Approximate values: calculated results with some random noise added.

Entry for monolayer PtSeS stacked on monolayer WSTe (remark: unreliable, as it has next to no gap; this method failed a lab check: barrier for holes): approximate r2SCAN+rVV10 with HSE06 band edges valence band lineup (WSTe measured from PtSeS) = 1.27 eV.
Next is MoSSe monolayer (S side down) in contact with Zn (101̄0) (remark: this method failed a lab check: a barrier's change between two contacts, against spectra), where approximate r2SCAN+rVV10 with HSE06 band edges puts the Φ_Bp at 1.24 eV.
The value we adopt for the approximate r²SCAN upper bound on the 3D migration barrier of vacancy-assisted diffusion of substitutional N on O sites in β-gallium sesquioxide (q = -1) is about 4.0 eV.
Checked the approximate r2SCAN+rVV10 with HSE06 band edges conduction band lineup (NbRuSb measured from Ga₂AsP) for Ga₂AsP (112) [P4̄m2] [zincblende (110)] covered by NbRuSb (110) [F4̄3m] and got about -1.42 eV.
The entry for the Al_Si-Al_Si associate in ZrSiO₄ (zirconium(IV) silicate) (#141) records the approximate HSE06 pair binding energy for neutral pair from neutral constituents (positive if bound) as 0.90 eV.
According to approximate r²SCAN, the ΔE_seg (bulk Ge → interface) for Cu as an interstitial at the interface of Ge on Si(110) (0.8×10¹⁴ per cm²) (remark: another sort of site lies lower) equals about -0.4 eV.
For reference, the approximate HSE06 pair binding energy for neutral pair from neutral constituents (positive if bound) for the Ge_Si-Siᵢ associate in diamond cubic elemental silicon (#227) is -0.1 eV.
Note that the approximate HSE06 ΔE_seg (InP bulk → interface) for nitrogen substituted for arsenic or phosphorus at the interface between In₀.₅Al₀.₅As and the InP(001) substrate (1.43 × 10¹⁴ atoms per square centimeter) is about -0.42 eV.
The predicted metastable acceptor level (-1/0) below E_c for a vacancy of O next to a vacancy of Sc in cubic Sc2O3 (Ia-3), using approximate HSE06, is 4.2 eV.
With exchange and correlation described by approximate r²SCAN, the migration barrier in all three dimensions for diffusion of interstitial Ca in cuprite red copper oxide (q = +2) is about 0.1 eV.
Estimated transition level (-1/+1) above E_v for Hᵢ in zircon-type hafnium(IV) silicate (approximate PBE0): about 5.37 eV.
Note on substitutional C on Ge or Si sites at the Ge/Si₀.₂₅Ge₀.₇₅(001) interface (0.79 × 10¹⁴ atoms per square centimeter) (remark: the alloy is an ordered stand-in): ΔE_seg (Si₀.₂₅Ge₀.₇₅ bulk → interface) with approximate r²SCAN is about -0.03 eV.
The pair binding energy for neutral pair from neutral constituents (positive if bound) that approximate HSE06 assigns to the La_Hf-Mg_Hf associate in monoclinic hafnium(IV) oxide (#14) (remark: the host may rearrange around La_Hf–Mg_Hf(0)) is 1.24 eV.
Method: approximate HSE06; property: transition level (+1/+3) below E_c; structure: P on Te's site next to a vacancy of Cd in zinc-blende CdTe (F-43m) (remark: P_Te–v_Cd(+3) can rearrange into a lower defect; the host may rearrange around P_Te–v_Cd(+1); P_Te–v_Cd can rearrange into a lower defect); value: 0.9 eV.
The predicted ΔE_seg (bulk reference) for P for Ge in plane 1 (site 3, with 2 Ti and 3 Ge as neighbours) at a contact of amorphous Ti0.50Ge0.50 on Ge, sample 1, using approximate HSE06 + spin-orbit coupling, is -1.2 eV.
Using approximate r2SCAN+rVV10 with HSE06 band edges, we find that the valence band lineup (PtSeTe measured from MoSTe) for monolayer MoSTe stacked on monolayer PtSeTe (remark: this method failed a lab check: barrier for holes) is -0.02 eV.
